# Neural-network predictions

Nb3Mo3In2 (space group R32) by ML-r2SCAN => shear modulus 70 GPa
La₂NiGeO₆ (space group P2₁/m), at a temperature of 300 K by ML-r2SCAN => isotopically pure lattice thermal conductivity 3.3 W/(m·K)
amorphous Ta44Bi40Ga16 oxide by ML-r2SCAN+rVV10 (remark: a learned potential made the glass) => formation energy relative to the pure elements -2.33 eV/atom
Ag2Fe2Te3S (space group C2) by ML-r2SCAN and r2SCAN+rVV10 => static dielectric constant ε0 14.7
Ti₂VNi₁₂Al intermetallic (space group P6̄m2) by ML-r2SCAN => bulk modulus B 219 GPa
Rh2Ti3Pd2AgIn3 (space group Imm2) by ML-HSEsol => predicted band gap Eg 0.00 eV
Ni₃MoO₄(TeO₃)₂ (space group P2₁2₁2₁) by ML-r2SCAN+U => predicted band gap Eg 3.11 eV
lutetium indium fluoride (LuInF₆) (space group P2₁/m), (001) slab, from the bulk band edges by ML-HSE06 => IP 10.99 eV
Si0.3125Ge0.6875/Si0.15625Ge0.84375 on Si(001) by ML-HSE06+SOC (remark: this method failed a lab check) => conduction band step from Si₀.₃₁₂₅Ge₀.₆₈₇₅ to Si₀.₁₅₆₂₅Ge₀.₈₄₃₇₅ 0.07 eV
lanthanum platinum selenide (La₄PtSe₃) (space group Cmmm), neutral v_La, La-rich by ML-r2SCAN+rVV10 => E_f 3.01 eV
LaCuSnS3 (space group P21/m) by ML-r2SCAN and HSE06 => ε_inf 7.67
calcium gold silicide (Ca₃Au₄Si₇) (space group Immm), (101) slab by an ML model of the study of adsorption in HSE06 (starting from r2SCAN's structures) => ΔE_ads(CO) at the HSE06 level -0.61 eV
Ni₆GeSi (space group R3̄), (32̄1̄2) slab by ML-r2SCAN => work function φ 4.86 eV
Pd₃O₂(LaO₃) (space group P2₁/c) by ML-r2SCAN+U => shear modulus 52 GPa
Ba₁₆NiGe₁₆As₁₅ (space group R3) by ML-r2SCAN => shear modulus 21.9 GPa
calcium tungsten oxide (Ca₃W₂O₉) (space group R3̄c) by ML-r2SCAN => average linear thermal expansivity at T = 300 K 16.0 ppm/°C
PbHfO3/KTa0.5Sb0.5O3 on PbHfO3(001) by an ML model of a dielectric-dependent hybrid+SOC (remark: this method failed a lab check) => valence band step from KTa₀.₅Sb₀.₅O₃ to PbHfO₃ 1.04 eV
CaSc₂SiO₆ (space group R3), Si_Sc by ML-DD-RSH-CAM (remark: further charges may be stable) => (1+/0) level relative to the valence band maximum 6.49 eV
Zr3SbP2 (space group P63/mmc) by ML-r2SCAN => Drude plasma frequency 3.35 eV
silver niobium selenide (AgNb₃Se₆) (space group Pnnn) by ML-r2SCAN => formation energy per atom -0.88 eV/atom
Mg₂InAsTe₂ (space group P6₃mc) by ML-r2SCAN and r2SCAN+rVV10 => static dielectric constant ε0 9.3
amorphous Ge28Si18Se54 by ML-r2SCAN+rVV10 (remark: a learned potential made the glass) => E 23.6 GPa
KNaCaTaO₄Cl (space group P2₁/c) by ML-HSE06 => predicted band gap Eg 5.95 eV
beryllium dichloride (space group I4̄3m), (100) slab by ML-r2SCAN => surface energy 0.20 J m⁻²